This document contains no calculations or measurements, only machine-learned estimates of what each named method would give. Some random noise has been added.

Our surrogate HSE06 estimate of the defect-pair binding energy for the N_As substitutional defect adjacent to the O_As substitutional defect in zinc-blende AlAs (remark: all defects neutral) is 0.9 eV.
Here the work of separation (relaxed, with the impurity staying on whichever surface gives the lower energy) for CuAu(101) on anti-CdI2-type Nb2C(01-11) with an amount of O equivalent to 1/4 ML between them (remark: not checked against measurements) is given by surrogate r2SCAN as 0.93 J/m2.
As for the C-on-Si substitution at the interface of Si(001) with an overlayer of AuCu3 (remark: an idealized interface), the segregation energy with surrogate r2SCAN comes out at -0.5 eV.
Property: work of adhesion (energy per area to part the interface into relaxed surfaces, leaving the impurity where the energy is lower); system: Cu3Au(111) on fluorite-type CaF2(111) with 0.38 ML of Cl between them (remark: this method failed a lab check: a work of adhesion's change between two substrates); surrogate r2SCAN+rVV10 value: about 0.44 J/m2.
With exchange and correlation described by surrogate r2SCAN, the segregation energy (best interface site versus semiconductor bulk, negative values favour pile-up) for the Cu/Ge(110) interface with interstitial Ti (remark: an idealized interface) is -2.16 eV.
Next is Cr at an interstitial site at the Si(111) face beneath a layer of ZrW2 (remark: an idealized interface), where surrogate r2SCAN puts the interfacial segregation energy (energy at the preferred interface site, taking the semiconductor interior as zero) at -1.7 eV.
Density functional theory with surrogate r2SCAN puts the best-site segregation energy for an interface between LaSi and Ge(001) containing a single Cu interstitial (remark: an idealized interface) at -1.8 eV.
As for Sn substituting for Si at the interface of Sr on Si(001) (remark: an idealized interface), the segregation energy (dopant energy at the best interface site minus that inside the semiconductor) with surrogate r2SCAN comes out at -0.8 eV.
[surrogate HSE06] The defect-pair binding energy (all species neutral, positive for attraction) for Ba at a site normally held by Sn in the first coordination shell of substitutional Sb on the Sn site in rutile SnO2 is 3.6 eV.
Checked the surrogate r2SCAN work of separation for the Ag(111)/Ti5Si3(10-10) (Mn5Si3 structure) junction incorporating O impurities at 1.4e15 cm⁻² (remark: not checked against measurements) and got 0.5 J/m2.
The surrogate HSE06 prediction for the defect-pair binding energy (all species neutral, positive for attraction) of the 1NN complex of a single Y atom replacing Ge with interstitial B in germanium is about 3.27 eV.
The interfacial dopant segregation energy for an interface between Ti3Rh5 (relaxed from COD 1523696) and Si(110) containing Al at a site normally held by Si (remark: an idealized interface), according to surrogate r2SCAN, is -1.8 eV.
System: rock salt-type ZrC(110) coated with W(110), with 1.4e15 F atoms per square centimetre at the boundary (remark: not checked against measurements); functional: surrogate r2SCAN; relaxed separation work: 1.1 J/m².
Surrogate HSE06 puts the complex binding energy (sum of the two neutral formation energies minus that of the neutral pair) for a defect pair in SiGe (F-43m) with Al at an interstitial site next to a single Al interstitial at 0.9 eV.
